At the ML-r2SCAN+rVV10 level, CuSe3SrY (Cmcm) shows a static dielectric constant κ of 15. According to ML-r2SCAN+rVV10, AuLiCl4 (2L) (remark: this method failed a lab check) has a work of adhesion of 0.21 J/m2. According to ML-DFT (r2SCAN), c-BN(001) with a Hf2Ga3 overlayer has an interfacial energy γ of 3.4 J/m2. According to ML-DFT (r2SCAN), amorphous Si50Mn19Al20La11 oxynitride with 25% N (remark: a learned potential made the glass) has a formation energy E_f of -2.5 eV/atom. According to ML-DFT (r2SCAN), a neutral aluminum-site vacancy in aluminum monoselenide (AlSe) (Pnnm) (under aluminum-rich conditions) has a defect formation energy of 2.6 eV. According to ML-DFT (r2SCAN), Bi6MoO12 (Pm) has a high-frequency dielectric constant of 5.8. At the ML-DFT (r2SCAN) level, BaF10Hf2 (C2/c) shows a predicted E_gap of 7.5 eV. According to ML-r2SCAN+rVV10 with HSE06 band edges, zirconium carbide (100)/1L-GaS (remark: this method failed a lab check) has an n-type barrier height of 0.4 eV. According to ML-DFT (r2SCAN), the AsBePSi(001) surface (I212121) has a specific surface energy of 1.2 J/m2. At the ML-HSE06 + spin-orbit coupling level, the gallium phosphide/InP0.8125As0.1875 heterojunction, (001) orientation, at the in-plane lattice constant of AlAs (remark: this method failed a lab check) shows an electron barrier from GaP into InAs0.1875P0.8125 of -0.3 eV. At the ML-r2SCAN+rVV10 level, the Ca6S11Se3Zr4(111) surface (Fm-3m) shows a specific surface energy of 0.8 J/m2. According to ML-r2SCAN with HSE06's shift, amorphous Ge26Sb28Te35S11 (remark: a learned potential made the glass; this method failed a lab check) has a predicted optical band gap E_g from the Tauc plot of 0.5 eV. According to ML-r2SCAN0, AuO2RbTl2 (Pnnm) has a high-frequency dielectric constant of 5.0. At the ML-DFT (r2SCAN) level, the crystalline Al3Pt–hafnium silicate interface (remark: a learned potential made the glass; this method failed a lab check) shows a metal gate effective work function of 4.0 eV. According to ML-hybrid DFT (HSE06), N on Pu's site in Pu2O2(CN2) (P-3m1) (remark: further charges may be stable) has a charge-state transition level (+1/0) referenced to the VBM of 0.6 eV. According to ML-r2SCAN+rVV10, P-6m2 MoP(10-11) on P21/c Bi2O3(010) (remark: this method failed a lab check) has an interfacial work of separation of 1.3 J/m2. At the ML-DFT (r2SCAN) level, aluminum antimonide (001) with an yttrium overlayer shows an interfacial energy γ of -1.9 J/m2. At the ML-r2SCAN+D4 level, ordered Bi2Te1.5Se1.5 (R3m) shows a predicted E_gap of 0.6 eV. At the ML-r2SCAN+rVV10 level, P63/mmc InSe(0001) on R-3m YOF(0001) (remark: this method failed a lab check) shows an interfacial work of separation of 0.2 J/m2. According to ML-DFT (r2SCAN), Al2VNi4CN2 (P-4m2) has a predicted E_gap of 0.0 eV. At the ML-DFT (r2SCAN) level, AlO4Y (P21/c) shows a CBM effective mass of 1.6 mₑ. According to ML-r2SCAN+rVV10, a cubic zinc sulfide (110)/arsenic triselenide (010) junction (remark: this method failed a lab check) has an interfacial work of separation of 0.3 J/m2. At the ML-r2SCAN+U level, the (100) facet of selenium(IV) oxide (SeO2) (P21) shows an IP of 7.8 eV. According to ML-r2SCAN+rVV10, a tantalum disilicide (10-10)/zinc tin arsenide (110) junction (remark: this method failed a lab check) has an interfacial work of separation of 1.8 J/m2.